# ML estimates (not calculations)

tetragonal Cd₄MgS₅ [I-4], cobalt dopant on a magnesium site (Co_Mg), in the growth environment that most promotes this defect by ML-r2SCAN+rVV10 with HSE06 band edges (remark: further charges may be stable) -> E_f(q = +1, E_F = E_VBM) -0.34 eV
triclinic Tl₂SiS₃ [P-1], chlorine dopant on a sulfur site (Cl_S), in the growth environment that most promotes this defect by ML-r2SCAN+rVV10 with HSE06 band edges (remark: further charges may be stable) -> E_f(q = +1, E_F = E_VBM) -0.80 eV